According to ML-r2SCAN+rVV10, Mg (0001) on Ru-ended RuSi (111) (caesium chloride type) (remark: this method failed a lab check) has a work of separation of 2.29 J/m².
According to ML-r2SCAN+rVV10, a-Sb44S33Te23 (remark: a learned potential made the glass) has a density of 5.00 g/cm³.
At the ML-r2SCAN with HSE06 band edges level, Ni2Si on AlGaN2(000-1) (remark: this method failed a lab check) shows an electron barrier of 1.82 eV.
According to ML-r2SCAN and r2SCAN+rVV10, ZnCd3Te4 (zinc cadmium telluride) (space group P-4m2) has an electronic permittivity of 7.52.